## Mn2Pd4SnSb [R-3m]
ML-PBEsol with spin–orbit coupling results
resistivity ρ at 300 K: 26.7 μΩ cm

## TaIrO$_5$ [Cmmm, No. 65]
ML-r2SCAN meta-GGA results
resistivity ρ at 300 K: 40.2 μΩ cm

## EuNb2B6 [Immm]
ML-r2SCAN meta-GGA results
resistivity ρ at 300 K: 21.2 μΩ cm

## Rh$_4$EuLa [Pnma, No. 62]
ML-DFT (PBEsol) results
resistivity ρ at 300 K: 73 μΩ cm